Surrogate-model predictions

Im-3m Li(111) on P4/mmm TiAl(001) by surrogate r2SCAN+rVV10 -> separation work 2.28 J m-2
Fm-3m Rh(111) on Pnma PdGe(011) by surrogate r2SCAN+rVV10 -> separation work 3.17 J m-2
film of cubic AlP(110) on orthorhombic Ca3VN3(001) by surrogate r2SCAN+rVV10 -> separation work 1.56 J m-2
film of hexagonal NiSb(10-10) on tetragonal Sr3Ti2O7(001) by surrogate r2SCAN+rVV10 (remark: this method failed a lab check: work of separation) -> separation work 0.65 J m-2
film of CaCu5-type ThIr5(10-10) on tetragonal TlInSe2(211) by surrogate r2SCAN+rVV10 (remark: this method failed a lab check: work of separation) -> separation work 2.21 J m-2
film of tetragonal VNi3(001) on monoclinic Cu6Sn5(001) by surrogate r2SCAN+rVV10 -> separation work 3.12 J m-2
film of CrSi2-type TaGe2(10-10) on rhombohedral AlF3(11-20) by surrogate r2SCAN+rVV10 (remark: this method failed a lab check: work of separation) -> separation work 0.94 J m-2
film of rhombohedral ZnPtF6(01-12) on trigonal AlPO4(10-10) by surrogate r2SCAN+rVV10 -> separation work 1.05 J m-2
film of hexagonal SrAg5(10-10) on monoclinic TaSb2(10-1) by surrogate r2SCAN+rVV10 -> separation work 1.64 J m-2
film of orthorhombic Cu2SnTe3(101) on tetragonal MoO2(100) by surrogate r2SCAN+rVV10 -> separation work 0.57 J m-2
film of rhombohedral Bi2Te3(0001) on rhombohedral Al4C3(0001) by surrogate r2SCAN+rVV10 -> separation work 0.37 J m-2
film of cubic TaN(100) on hexagonal Ta3AlC2(0001) by surrogate r2SCAN+rVV10 -> separation work 3.9 J m-2
Sc(0001) on a CaTiO3(001) substrate by surrogate r2SCAN+rVV10 (remark: this method failed a lab check: a work of adhesion's change between two substrates) -> ideal work of separation (W_sep) 2.63 J m-2
film of A15 W(100) on cubic HfB12(100) by surrogate r2SCAN+rVV10 -> separation work 7.26 J m-2
P63/mmc Ru(0001) on Fm-3m K2PtCl6(110) by surrogate r2SCAN+rVV10 (remark: this method failed a lab check: work of separation) -> separation work 0.92 J m-2
P63/mmc TaS2(0001) on P63/mmc WSe2(0001) by surrogate r2SCAN+rVV10 (remark: this method failed a lab check: work of separation) -> separation work 0.43 J m-2